Surrogate-model predictions

When the Hf₂Ge(211)/TiB₂(101̄1) interface is calculated with ML-r²SCAN+rVV10, the W_sep is 3.5 J/m^2.

When P-6m2 WC(10-10) on P63/mmc Cd(10-11) is calculated with ML-r²SCAN+rVV10, the W_sep is 1.84 J/m^2.